Estimates, from a fitted model

Assume the ML-estimated direct bandgap of TlCuNbSe3 is 0.97 eV.